These calculated values have been blurred a little, so none is exact.

Density functional theory with approximate r2SCAN puts the maximum saddle-point energy of jumps in which the solute moves for the sulfur–vacancy pair moving on the phosphorus sublattice in GaP (gallium monophosphide) (2+ charge state) (remark: The guest and the vacancy have formal charges of one sign, so they may repel, and be kept together only by the definition) at about 2.19 eV.
The entry for nitrogen replacing oxygen complexed with a hydrogen interstitial defect (N_O–H_i) in monoclinic gallia records the approximate r2SCAN metastable E(4+/3+) - E_VBM as about -0.74 eV.
At the approximate r2SCAN level, the upper bound on the 3D migration barrier for the platinum–vacancy pair moving on the titanium sublattice in C54 titanium disilicide is about 4.65 eV.
Q: What is the approximate r²SCAN+rVV10 with HSE06 band edges n-type Schottky barrier height for Ir(111) bonded to AlF3(11−20)? A: 2.13 eV.
